Formula, Space group, Method, Estimated electronic band gap [eV]
CsRb4SnP3, P21/c, ML-HSE06, 1.5
Rb₄SrSb₂, R3̄m, ML-HSE06, 1.1
NaGaTe₂, I4̄2d, ML-HSE06, 2.3
Fe₇Ni₇Bi₂Se₃₂, R3̄, ML-HSE06, 0.0